Surrogate-model predictions

Fm-3m Ir(110) on I-4 ZnGa2Se4(001) / surrogate r2SCAN+rVV10 (remark: this method failed a lab check: work of separation) / interface separation energy 2.84 J/m2
I4/mcm Zr2Ni(110) on Fm-3m Rh(111) / surrogate r2SCAN+rVV10 / interface separation energy 5.51 J/m2
cubic Co (100)/monoclinic Al<sub>2</sub>Ge<sub>2</sub>O<sub>7</sub> (110) / surrogate r2SCAN+rVV10 (remark: this method failed a lab check: work of separation) / interface separation energy 1.2 J/m2
orthorhombic AuSn<sub>4</sub> (110)/cubic KTaO<sub>3</sub> (110) / surrogate r2SCAN+rVV10 (remark: this method failed a lab check: work of separation) / interface separation energy 0.64 J/m2
cubic ScSe (100)/cubic Rb<sub>3</sub>AuO (100) / surrogate r2SCAN+rVV10 (remark: this method failed a lab check: work of separation) / interface separation energy 0.52 J/m2
tetragonal MnPd (001)/orthorhombic RbO (001) / surrogate r2SCAN+rVV10 (remark: this method failed a lab check: work of separation) / interface separation energy 0.45 J/m2
I4/mcm TiSb2(112) on Fm-3m K2SiF6(111) / surrogate r2SCAN+rVV10 (remark: this method failed a lab check: work of separation) / interface separation energy 0.37 J/m2
tetragonal Fe<sub>2</sub>B (101)/cubic NbO (110) / surrogate r2SCAN+rVV10 / interface separation energy 2.35 J/m2